Estimates, from a fitted model

# ML-estimated band gap [electron volts]; ML-estimated shear modulus G [gigapascals]
Cu3TmS3 = 1.62, 35.1
Y2SeO2 = 3.69, 65
Cu0.9Ag0.1I = 2.95, 13.6
NdCu3O3 = 2.24, 31.4
Nd2ZrSe5 = 0.95, 35.8
Sr3Li2Al2S2O5 = 4.81, 50
C2/m InSb2Se4Cl = 1.36, 14.6
NaSb5CO11F = 3.46, 22.7
Zn0.2Cu1.8HgSnTe4 = 0.44, 19.0
As3HgLaS7 = 2.04, 16.0
C2RuAsBi2 = 0.53, 42.9
Cu2HfRb2S4 = 2.59, 19.9
ZnSm2S4 = 2.69, 29.2
AgCdCO3F = 3.93, 19.3
P4/nmm Cu2SO = 1.34, 21.0
Li2TeW0.94Mo0.06O6 = 3.96, 30.2